Learned estimates of DFT results for possibly hypothetical materials (not simulated directly)

We ran ML-r2SCAN shifted to the HSE06 gap on AgScGeS3 [Cmcm] and found that its direct absorption at 589 nm is 2.8 per μm.
We ran ML-r2SCAN+rVV10 shifted to the HSE06 gap on Cl2 Ge1 I1 Rb1 [P2₁/m, No. 11] and found that its direct absorption at 589 nm is 0.0 per μm.
When B1 Fe2 O12 Sr3 Ta2 [P1, No. 1] is calculated with ML-r2SCAN+U shifted to the HSE06 gap, the direct absorption at 589 nm is 0.2 per μm.
When Ca1 Ga1 O4 Sc1 [Pnma, No. 62] is calculated with ML-r2SCAN shifted to the HSE06 gap, the direct absorption at 589 nm is 0.0 per μm.
We ran ML-r2SCAN+rVV10 shifted to the HSE06 gap on C₁₃H₁₂La₂O [P1̄, No. 2] and found that its direct absorption at 589 nm is 0.0 per μm.
When Fe2 Nb1 O4 [P4₁, No. 76] is calculated with ML-r2SCAN+U shifted to the HSE06 gap, the direct absorption at 589 nm is 2.0 per μm.
When Ca2 S1 Se1 [R3̄m, No. 166] is calculated with ML-r2SCAN+rVV10 shifted to the HSE06 gap, the direct absorption at 589 nm is 0.0 per μm.
We ran ML-r2SCAN+rVV10 shifted to the HSE06 gap on LiTi₁₀CuH₃₂C₁₀O₂₀ [I4₁/acd, No. 142] and found that its direct absorption at 589 nm is 0.0 per μm.